{"formula": "SrNa2GeS4", "sg": "P3221", "case": "Na vacancy", "xc": "ML-DFT-HSE06", "remark": "further charges may be stable", "(0/-) acceptor level above the valence band [eV]": 0.62}
{"formula": "orthorhombic CaB₄O₇", "sg": "Pmn2₁, no. 31", "case": "C(O) defect", "xc": "ML-r2SCAN with HSE06 band edges", "remark": "further charges may be stable", "(0/-) acceptor level above the valence band [eV]": 2.91}
{"formula": "cubic MgH₂", "sg": "Im3̄m, no. 229", "case": "Li(Mg) defect", "xc": "ML-r2SCAN with HSE06 band edges", "remark": "further charges may be stable", "(0/-) acceptor level above the valence band [eV]": 1.33}
{"formula": "monoclinic MnGeAsP", "sg": "Cc, no. 9", "case": "Sb(Ge) defect", "xc": "ML-DFT-HSE06", "remark": "further charges may be stable", "(0/-) acceptor level above the valence band [eV]": 1.33}
{"formula": "trigonal BeGa₄S₇", "sg": "P3m1, no. 156", "case": "Va(S) defect", "xc": "ML-DD-RSH-CAM", "remark": "further charges may be stable", "(0/-) acceptor level above the valence band [eV]": 2.24}
{"formula": "monoclinic BaGa₂Ge₂O₈", "sg": "P2₁/c, no. 14", "case": "P(O) defect", "xc": "ML-DFT-HSE06", "remark": "further charges may be stable", "(0/-) acceptor level above the valence band [eV]": 3.71}
{"formula": "monoclinic RbAl₃As₂Se₅", "sg": "P2₁, no. 4", "case": "Sn(As) defect", "xc": "ML-r2SCAN with HSE06 band edges", "remark": "further charges may be stable", "(0/-) acceptor level above the valence band [eV]": 1.06}
{"formula": "hexagonal Ga₂Se₃", "sg": "P6₁, no. 169", "case": "Gaᵢ defect", "xc": "ML-DFT-HSE06", "remark": "further charges may be stable", "(0/-) acceptor level above the valence band [eV]": 1.94}
{"formula": "RaSiP2", "sg": "C2/c", "case": "Ra vacancy", "xc": "ML-DFT-HSE06", "remark": "further charges may be stable", "(0/-) acceptor level above the valence band [eV]": 0.21}
{"formula": "monoclinic In₂MoO₄(TeO₃)₂", "sg": "P2₁/c, no. 14", "case": "Mg(In) defect", "xc": "ML-DFT-HSE06", "remark": "further charges may be stable", "(0/-) acceptor level above the valence band [eV]": 0.68}
{"formula": "Rb2Zn3Se2S2", "sg": "R-3m", "case": "Li on Zn's site", "xc": "ML-DFT-HSE06", "remark": "further charges may be stable", "(0/-) acceptor level above the valence band [eV]": 0.31}
{"formula": "hexagonal Sr₃GaN₃", "sg": "P6₃/m, no. 176", "case": "Mn(Ga) defect", "xc": "ML-DFT-HSE06", "remark": "further charges may be stable", "(0/-) acceptor level above the valence band [eV]": 1.43}
{"formula": "monoclinic Lu₃BiO₃", "sg": "C2/m, no. 12", "case": "O(Bi) defect", "xc": "ML-r2SCAN with HSE06 band edges", "remark": "further charges may be stable", "(0/-) acceptor level above the valence band [eV]": 0.31}
{"formula": "monoclinic RaAl₂Ge₂O₈", "sg": "C2/c, no. 15", "case": "Al(Ge) defect", "xc": "ML-r2SCAN with HSE06 band edges", "remark": "further charges may be stable", "(0/-) acceptor level above the valence band [eV]": 1.98}
{"formula": "monoclinic Sr₂TmScAg₂Se₆", "sg": "C2/c, no. 15", "case": "Ag(Sr) defect", "xc": "ML-DD-RSH-CAM", "remark": "further charges may be stable; 4f levels left out", "(0/-) acceptor level above the valence band [eV]": 0.02}
{"formula": "Ag2CdSiSe3S", "sg": "Cm", "case": "N on Se's site", "xc": "ML-r2SCAN+rVV10 with HSE06 band edges", "remark": "further charges may be stable", "(0/-) acceptor level above the valence band [eV]": 0.26}
{"formula": "orthorhombic La₂AgSbS₅", "sg": "Cmc2₁, no. 36", "case": "Ni(Ag) defect", "xc": "ML-r2SCAN+rVV10 with HSE06 band edges", "remark": "further charges may be stable", "(0/-) acceptor level above the valence band [eV]": 0.93}
{"formula": "triclinic In(SeO₃)(OH)", "sg": "P1̄, no. 2", "case": "Mg(In) defect", "xc": "ML-r2SCAN with HSE06 band edges", "remark": "further charges may be stable", "(0/-) acceptor level above the valence band [eV]": 1.63}
{"formula": "Ba2MgGe2O7", "sg": "P-421m", "case": "Al on Ge's site", "xc": "ML-r2SCAN with HSE06 band edges", "remark": "further charges may be stable", "(0/-) acceptor level above the valence band [eV]": 1.70}
{"formula": "tetragonal SrMg₃TiN₄", "sg": "I4₁/a, no. 88", "case": "Si(N) defect", "xc": "ML-r2SCAN with HSE06 band edges", "remark": "further charges may be stable", "(0/-) acceptor level above the valence band [eV]": 1.96}
{"formula": "triclinic ordered In₀.₅Ga₁.₅O₃", "sg": "P1̄, no. 2", "case": "N(O) defect", "xc": "ML-DFT-HSE06", "remark": "further charges may be stable", "(0/-) acceptor level above the valence band [eV]": 1.88}
{"formula": "tetragonal Ba₃InSe₄Br", "sg": "I4/mcm, no. 140", "case": "Fe(In) defect", "xc": "ML-r2SCAN+rVV10 with HSE06 band edges", "remark": "further charges may be stable", "(0/-) acceptor level above the valence band [eV]": 1.79}
{"formula": "Cs2Ta3NbSb2O16", "sg": "Cmmm", "case": "Pt on Sb's site", "xc": "ML-DFT-HSE06", "remark": "further charges may be stable", "(0/-) acceptor level above the valence band [eV]": 0.99}
{"formula": "monoclinic Ag₂MgSiSe₃S", "sg": "Cm, no. 8", "case": "N(Se) defect", "xc": "ML-r2SCAN with HSE06 band edges", "remark": "further charges may be stable", "(0/-) acceptor level above the valence band [eV]": 0.30}
{"formula": "CdZnTe2", "sg": "P3m1", "case": "Li on Cd's site", "xc": "ML-r2SCAN+rVV10 with HSE06 band edges", "remark": "further charges may be stable", "(0/-) acceptor level above the valence band [eV]": 0.07}
{"formula": "monoclinic CuZnGaSe₃", "sg": "Cm, no. 8", "case": "Mg(Ga) defect", "xc": "ML-r2SCAN with HSE06 band edges", "remark": "further charges may be stable", "(0/-) acceptor level above the valence band [eV]": 0.07}
{"formula": "orthorhombic KSiON", "sg": "Ima2, no. 46", "case": "C(O) defect", "xc": "ML-DFT-HSE06", "remark": "further charges may be stable", "(0/-) acceptor level above the valence band [eV]": 2.80}
{"formula": "tetragonal Al₄SiC₄", "sg": "I4̄2m, no. 121", "case": "Va(C) defect", "xc": "ML-r2SCAN with HSE06 band edges", "remark": "further charges may be stable", "(0/-) acceptor level above the valence band [eV]": 2.00}
{"formula": "monoclinic Zn₃O(TeO₄)₂", "sg": "P2₁/m, no. 11", "case": "N(O) defect", "xc": "ML-r2SCAN with HSE06 band edges", "remark": "further charges may be stable", "(0/-) acceptor level above the valence band [eV]": 1.63}
{"formula": "tetragonal MgGeN₂", "sg": "I4̄2d, no. 122", "case": "Zn(Mg) defect", "xc": "ML-r2SCAN with HSE06 band edges", "remark": "further charges may be stable", "(0/-) acceptor level above the valence band [eV]": 4.41}
{"formula": "tetragonal ordered BeTe₀.₆Se₀.₄", "sg": "I4̄m2, no. 119", "case": "Sb(Te) defect", "xc": "ML-DFT-HSE06", "remark": "further charges may be stable", "(0/-) acceptor level above the valence band [eV]": 0.76}
{"formula": "tetragonal TiSnO₄", "sg": "I4₁md, no. 109", "case": "N(O) defect", "xc": "ML-DFT-HSE06", "remark": "further charges may be stable", "(0/-) acceptor level above the valence band [eV]": 1.60}